Surrogate-model predictions

With ML-predicted HSE06, we obtain for a single Mo atom replacing Hf and Al substituting for Hf on neighbouring sites in monoclinic HfO2 a binding energy (positive if they attract) (between neutral defects) of 2.79 eV.